amorphous Hf52Sr48 oxynitride with 29% N / ML-DFT (r2SCAN) (remark: a learned potential made the glass) / static dielectric constant 15.9
amorphous Ni75B14Ti11 oxide / ML-DFT (r2SCAN) (remark: a learned potential made the glass) / static dielectric constant 12.3
amorphous As4Se75Te21 / ML-DFT (r2SCAN) (remark: a learned potential made the glass) / static dielectric constant 14.5
amorphous Sn68Al26Ti6 oxynitride with 50% N / ML-DFT (r2SCAN) (remark: a learned potential made the glass) / static dielectric constant 19.2